# Machine-learning estimates for real and hypothetical materials

ML-DFT (r2SCAN) gives Be2Ge2As3Sb (C2, no. 5) a binding energy of the hole polaron of 2.08 meV. ML-DFT (r2SCAN) gives Ba2H3Cl (P-3m1) a binding energy of the hole polaron of 147 meV. ML-r²SCAN+rVV10 and r²SCAN predicts that BaPS4 (P-1) has a binding energy of the hole polaron of 71 meV. ML-r²SCAN+rVV10 and r²SCAN gives Rb2CdAsS4H (P-1, no. 2) a binding energy of the hole polaron of 97 meV. ML-r²SCAN+rVV10 and r²SCAN predicts that Sb2O3 (Pnma, no. 62) has a binding energy of the hole polaron of 169 meV. ML-r²SCAN+rVV10 and r²SCAN gives K2Te3 (Fmmm) a binding energy of the hole polaron of 18.5 meV. ML-r²SCAN+rVV10 and r²SCAN gives InLaS2 (R3m, no. 160) a binding energy of the hole polaron of 42 meV. ML-DFT (r2SCAN) gives C3Se4 (F-43m, no. 216) a binding energy of the hole polaron of 4.8 meV. ML-DFT (r2SCAN) gives RhAsO (P213) a binding energy of the hole polaron of 12.4 meV. ML-DFT (r2SCAN) gives K3SbTe4 (P-421c, no. 114) a binding energy of the hole polaron of 30 meV. ML-DFT (r2SCAN) gives AlErGeO5 (Pbam, no. 55) a binding energy of the hole polaron of 416 meV. ML-r²SCAN+rVV10 and r²SCAN predicts that Li5La5Po2Te3Se2S3 (P-1) has a binding energy of the hole polaron of 47 meV. ML-DFT (r2SCAN) predicts that Li3SbS4 (I-42m) has a binding energy of the hole polaron of 87 meV. ML-DFT (r2SCAN) gives CuC3N7H2 (P63/mmc, no. 194) a binding energy of the hole polaron of 122 meV. ML-DFT (r2SCAN) predicts that La2O3 (P21/c, no. 14) has a binding energy of the hole polaron of 287 meV. ML-r²SCAN+rVV10 and r²SCAN gives La2BaS4 (Pnma, no. 62) a binding energy of the hole polaron of 105 meV. ML-r²SCAN+rVV10 and r²SCAN gives Hg2Be2TeSe3 (C2, no. 5) a binding energy of the hole polaron of 19.9 meV. ML-DFT (r2SCAN) predicts that CuSbS2 (R-3m, no. 166) has a binding energy of the hole polaron of 38 meV. ML-r²SCAN+rVV10 and r²SCAN gives SnBaSeO (R3m, no. 160) a binding energy of the hole polaron of 51 meV. ML-DFT (r2SCAN) predicts that CeRaO3 (Imma, no. 74) has a binding energy of the hole polaron of 192 meV. ML-r²SCAN+rVV10 and r²SCAN gives Al2CdCl8 (Pc, no. 7) a binding energy of the hole polaron of 197 meV. ML-r²SCAN+rVV10 and r²SCAN predicts that SF7B (P21/m, no. 11) has a binding energy of the hole polaron of 493 meV. ML-DFT (r2SCAN) predicts that Bi3Cd3Li2S6Cl5 (P21, no. 4) has a binding energy of the hole polaron of 105 meV. ML-r²SCAN+rVV10 and r²SCAN predicts that Tl2S2 (P-62m, no. 189) has a binding energy of the hole polaron of 35 meV.